Task: estimate the ML-DFT-r2SCAN result for orthorhombic lithium orthozirconate (space group Cmcm).
Answer: hole mass (along c) 2.6 m_e

Q: What does ML-DFT-r2SCAN give for orthorhombic BaAuZn2Ag (space group Imm2)?
A: The states at Fermi level is 0.42 per eV per atom.